Within ML-r2SCAN+D4, YBr2 (space group P63/mmc, No. 194) (temperature: 300) is found to have an isotope-pure κ_ph at T = 300 K, averaged over directions (BTE, r2SCAN) of 6.1 W/(m·K).
Within ML-r2SCAN meta-GGA, Zn10(PO4)6Se (space group P-3) (at 300 K) is found to have a κ_L (isotopically pure) of 1.34 W/(m·K).
Within ML-r2SCAN meta-GGA, Sn2Cu3Zr3YS12 (space group Imma, No. 74) is found to have an isotope-pure κ_ph at T = 300 K, averaged over directions (BTE, r2SCAN) of 1.31 W/(m·K).
Within ML-r2SCAN+U, PbCr2Al2Ba2O9 (space group P-4m2, No. 115) (T = 300 K) is found to have a κ_L (isotopically pure) of 2.05 W/(m·K).